Predictions of a model fitted to DFT for known or invented materials.

Calculations on AgH2 in No. 194 with ML-r²SCAN yield an energy of formation of 0.26 eV per atom.

With an ML model of a dielectric-dependent hybrid with spin–orbit coupling, we obtain for the BaTi0.75Hf0.25O3/PbSnO3 heterojunction on a (001) LaSc0.5In0.5O3 substrate (remark: this method failed a lab check) an electron barrier from the first layer into the second of 0.11 eV.